# ML estimates for materials that may not exist (not first-principles results)

Task: estimate the ML-r²SCAN result for SrAl4O7 (Pmn21, orthorhombic).
Answer: total infrared intensity 7346 km/mol